Machine-learning estimates, not calculations

{"formula": "cubic V3Si(111)/bcc Li(110) interface", "xc": "ML-r²SCAN+rVV10", "work of interfacial separation [J m⁻²]": 2.01}
{"formula": "I-4 Zr3Te(100) on R-3c Zr3O(10-11)", "xc": "ML-r²SCAN+rVV10", "work of interfacial separation [J m⁻²]": 3.17}
{"formula": "Fd-3m ZnGa2O4(110) on Fm-3m CaS(100)", "xc": "ML-r²SCAN+rVV10", "work of interfacial separation [J m⁻²]": 1.02}
{"formula": "P6/mmm YSi2(11-20) on Pnnm InS(010)", "xc": "ML-r²SCAN+rVV10", "remark": "this method failed a lab check: work of separation", "work of interfacial separation [J m⁻²]": 0.94}
{"formula": "tetragonal NbPd3(001)/cubic BaSnO3(100) interface", "xc": "ML-r²SCAN+rVV10", "remark": "this method failed a lab check: work of separation", "work of interfacial separation [J m⁻²]": 2.76}
{"formula": "cubic LaZn(110)/hexagonal TiB2(10-12) interface", "xc": "ML-r²SCAN+rVV10", "work of interfacial separation [J m⁻²]": 3.17}
{"formula": "C40 TaGe2(10-10)/tetragonal Ti4O5(101) interface", "xc": "ML-r²SCAN+rVV10", "work of interfacial separation [J m⁻²]": 3.12}
{"formula": "P42/mnm MgSb2O6(101) on P42/n Ag4SiO4(110)", "xc": "ML-r²SCAN+rVV10", "work of interfacial separation [J m⁻²]": 1.41}